# Values estimated by a neural network for possibly hypothetical materials (not simulated directly)

ML-r2SCAN+rVV10 with HSE06 band edges gives Pt(100) on a CaMg2Bi2(0001) substrate (remark: this method failed a lab check) an electron barrier height of 0.50 eV.
ML-r2SCAN+rVV10 with HSE06 band edges gives NbRu(101) on a Fe2O3(01-12) substrate (remark: this method failed a lab check) an electron barrier height of 1.07 eV.
ML-r2SCAN+rVV10 with HSE06 band edges predicts that Fm-3m PrH2(110) on P63mc ZnO(11-20), fit 3 (remark: this method failed a lab check; 4f levels left out) has an electron barrier height of -0.19 eV.
ML-r2SCAN+rVV10 with HSE06 band edges predicts that Ni2Ge(001) on a Gd3GaO6(110) substrate (remark: this method failed a lab check; 4f levels left out) has an electron barrier height of 2.11 eV.
ML-r2SCAN+rVV10 with HSE06 band edges gives Ti3Se4(10-10) on a ZnO(11-20) substrate (remark: this method failed a lab check) an electron barrier height of -0.09 eV.
ML-r2SCAN+rVV10 with HSE06 band edges gives NdMg2(111) on a BaTe(100) substrate (remark: this method failed a lab check; 4f levels left out) an electron barrier height of 0.13 eV.
ML-r2SCAN+rVV10 with HSE06 band edges predicts that hexagonal La(0001) on a cubic ZnS(110) substrate (remark: this method failed a lab check) has an electron barrier height of 0.96 eV.
ML-r2SCAN+rVV10 with HSE06 band edges gives P63/mcm Ti5Si3(10-10) on R-3c Fe2O3(0001) (remark: this method failed a lab check) an electron barrier height of 0.88 eV.
ML-r2SCAN+rVV10 with HSE06 band edges gives Im-3m Fe(111) on R-3m Bi2Te2Se(0001) (remark: this method failed a lab check) an electron barrier height of -0.74 eV.
ML-r2SCAN+rVV10 with HSE06 band edges predicts that ErAs(100) on a CoAsS(010) substrate (remark: this method failed a lab check; 4f levels left out) has an electron barrier height of 0.67 eV.
ML-r2SCAN+rVV10 with HSE06 band edges gives VP(10-10) on an As2Se3(010) substrate (remark: this method failed a lab check) an electron barrier height of 0.98 eV.
ML-r2SCAN+rVV10 with HSE06 band edges gives P63/mmc TaS2(0001) on Pm-3m CsPbCl3(100) (remark: this method failed a lab check) an electron barrier height of 2.11 eV.
ML-r2SCAN+rVV10 with HSE06 band edges predicts that CuTe(001) on a Si3Ge(210) [diamond structure (310)] substrate (remark: this method failed a lab check) has an electron barrier height of 0.49 eV.
ML-r2SCAN+rVV10 with HSE06 band edges predicts that Ni3Se2(10-11) on a hexagonal BN(0001) substrate (remark: this method failed a lab check) has an electron barrier height of 3.26 eV.
ML-r2SCAN+rVV10 with HSE06 band edges gives NiGe(001) on a cubic LaAlO3(110) substrate (remark: this method failed a lab check) an electron barrier height of 1.04 eV.
ML-r2SCAN+rVV10 with HSE06 band edges gives Pt(110) on a RbNdS2(10-14) substrate (remark: this method failed a lab check; 4f levels left out) an electron barrier height of 1.08 eV.
ML-r2SCAN+rVV10 with HSE06 band edges gives Pbcn V2C(010) on Pm-3m BaSnO3(100), fit 3 (remark: this method failed a lab check) an electron barrier height of -0.76 eV.
ML-r2SCAN+rVV10 with HSE06 band edges gives BaPd(010) on a MnTe(10-12) substrate (remark: this method failed a lab check) an electron barrier height of 0.39 eV.
ML-r2SCAN+rVV10 with HSE06 band edges gives Nb2GaC(0001) on a MgPdF6(01-12) substrate (remark: this method failed a lab check) an electron barrier height of 1.03 eV.
ML-r2SCAN+rVV10 with HSE06 band edges gives P42/mnm TaO2(110) on I4/mmm BaO2(001) (remark: this method failed a lab check) an electron barrier height of 2.68 eV.
ML-r2SCAN+rVV10 with HSE06 band edges predicts that In(101) on an InGaP2(100) [zincblende (110)] substrate (remark: this method failed a lab check) has an electron barrier height of 1.01 eV.
ML-r2SCAN+rVV10 with HSE06 band edges gives TaC(100) on an AlAs(110) substrate (remark: this method failed a lab check) an electron barrier height of 1.01 eV.
ML-r2SCAN+rVV10 with HSE06 band edges gives MoP(0001) on an YN(100) substrate (remark: this method failed a lab check) an electron barrier height of -0.16 eV.
ML-r2SCAN+rVV10 with HSE06 band edges predicts that Bi4Se3(0001) on a Te2SO7(010) substrate (remark: this method failed a lab check) has an electron barrier height of 0.48 eV.
ML-r2SCAN+rVV10 with HSE06 band edges gives P-3m1 TiTe2(0001) on P63/m Ba4Ta2O9(0001) (remark: this method failed a lab check) an electron barrier height of 4.88 eV.
ML-r2SCAN+rVV10 with HSE06 band edges gives DyH2(110) on a BiO2(11-1) substrate (remark: this method failed a lab check; 4f levels left out) an electron barrier height of 0.12 eV.
ML-r2SCAN+rVV10 with HSE06 band edges predicts that CuAl2(101) on a hexagonal CdSe(10-10) substrate (remark: this method failed a lab check) has an electron barrier height of 0.00 eV.
ML-r2SCAN+rVV10 with HSE06 band edges gives Fm-3m VN(100) on I-43d Th3P4(100) (remark: this method failed a lab check) an electron barrier height of -0.11 eV.
ML-r2SCAN+rVV10 with HSE06 band edges predicts that InBi(102) on an InGaN2(100) [wurtzite (11-20)] substrate (remark: this method failed a lab check) has an electron barrier height of 0.16 eV.
ML-r2SCAN+rVV10 with HSE06 band edges gives Pm-3m CuAu3(100) on P4/nmm BaHfN2(001) (remark: this method failed a lab check) an electron barrier height of 1.31 eV.
ML-r2SCAN+rVV10 with HSE06 band edges predicts that TiTe2(0001) on a MgTe(10-10) substrate (remark: this method failed a lab check) has an electron barrier height of 2.30 eV.
ML-r2SCAN+rVV10 with HSE06 band edges gives ZrMo2(110) on a cubic CdS(110) substrate (remark: this method failed a lab check) an electron barrier height of 0.01 eV.